Ni2CaK3F9 (space group #164) by ML-r2SCAN+U -> electron effective mass 17.2 electron masses
Cs2BiYS4 (space group P2/m) by ML-r2SCAN+rVV10 -> electron effective mass 0.42 electron masses
Zn8Te8Br7Cl (space group P21/c) by ML-r2SCAN+U+rVV10 -> electron effective mass 1.13 electron masses
ReNiF6 (space group #148) by ML-DFT (r2SCAN) -> electron effective mass 14.9 electron masses
PbBaK2Se2 (space group #166) by ML-r2SCAN+rVV10 -> electron effective mass 0.46 electron masses
WAl2Na3C9O15 (space group #1) by ML-DFT (r2SCAN) -> electron effective mass 12.5 electron masses
KSi3BO8 (space group #5) by ML-DFT (r2SCAN) -> electron effective mass 0.52 electron masses
SrTiSb2O8 (space group #12) by ML-DFT (r2SCAN) -> electron effective mass 0.93 electron masses
BiTbCaSrO6 (space group #4) by ML-r2SCAN+rVV10 -> electron effective mass 0.73 electron masses
CaCu2GeTe4 (space group #121) by ML-r2SCAN+rVV10 -> electron effective mass 0.45 electron masses
Np3AlK4O12 (space group #229) by ML-DFT (r2SCAN) -> electron effective mass 3.4 electron masses
K2Ce(PO4)2 (space group I41/amd) by ML-DFT (r2SCAN) -> electron effective mass 43 electron masses
NbTaScO2N3 (space group #36) by ML-DFT (r2SCAN) -> electron effective mass 0.92 electron masses
Tl2CsSeF (space group #11) by ML-HSE06 with spin-orbit coupling where it matters, over all directions -> electron effective mass 0.33 electron masses
ordered Al1.5Ga0.5V4O9 (space group #15) by ML-r2SCAN+U -> electron effective mass 15.8 electron masses
Al8SiO14 (space group #8) by ML-DFT (r2SCAN) -> electron effective mass 0.47 electron masses
Tl5Fr2S6 (space group #185) by ML-r2SCAN+rVV10 -> electron effective mass 0.56 electron masses
ordered AgI0.25Cl0.75 (space group #35) by ML-r2SCAN+rVV10 -> electron effective mass 0.29 electron masses
ordered Mg0.5Cd0.5Se (space group #166) by ML-r2SCAN+rVV10 -> electron effective mass 0.248 electron masses
NbPr3O7 (space group #63) by ML-r2SCAN+rVV10 -> electron effective mass 1.91 electron masses
AuCdF6 (space group #148) by ML-DFT (r2SCAN) -> electron effective mass 6.1 electron masses
KSb4F13 (space group #87) by ML-r2SCAN+rVV10 -> electron effective mass 1.81 electron masses
SnGaF5 (space group I4/m) by ML-DFT (r2SCAN) -> electron effective mass 0.80 electron masses
LuZnO2H (space group #11) by ML-DFT (r2SCAN) -> electron effective mass 0.49 electron masses